Machine-learning estimates, not calculations

[ML-predicted HSE06] monoclinic HfO2 (P21/c), interstitial Ni atom next to a single Si atom replacing Hf: energy gain upon Si_Hf(0) + Ni_i(+3) → Si_Hf–Ni_i(+3) = 1.49 eV